ML-r2SCAN with HSE06 band edges predicts that the N_Si defect in Os2Si3 (osmium sesquisilicide) [Pbcn] (remark: further charges may be stable) has a (0/1-) thermodynamic transition level above the valence band edge of 0.9 eV. ML-r2SCAN with HSE06 band edges predicts that the Va_Tl defect in CuS3TlZr [Cmcm] (remark: further charges may be stable) has a (0/1-) thermodynamic transition level above the valence band edge of 0.0 eV. ML-r2SCAN with HSE06 band edges predicts that the H_i defect in As5B3Mo [P3m1] (remark: further charges may be stable) has a (0/1-) thermodynamic transition level above the valence band edge of 0.8 eV. ML-PBE0 gives the Re_O defect in CeO2 (cerium dioxide) [P2_1/c] (remark: further charges may be stable) a (0/1-) thermodynamic transition level above the valence band edge of 2.8 eV. ML-r2SCAN with HSE06 band edges gives the Ni_Al defect in Al7N8Sc [P3m1] (remark: further charges may be stable) a (0/1-) thermodynamic transition level above the valence band edge of 2.3 eV. ML-r2SCAN with HSE06 band edges gives the Va_P defect in BaCd2O8P2 [P2_1/c] (remark: further charges may be stable) a (0/1-) thermodynamic transition level above the valence band edge of 2.6 eV. ML-HSE06 predicts that the Fe_Hf defect in HfS2 (hafnium disulfide) [P-3m1] (remark: further charges may be stable) has a (0/1-) thermodynamic transition level above the valence band edge of 0.3 eV. ML-HSE06 predicts that the Va_C defect in C13H22N2O2 [P-1] (remark: further charges may be stable) has a (0/1-) thermodynamic transition level above the valence band edge of 4.4 eV.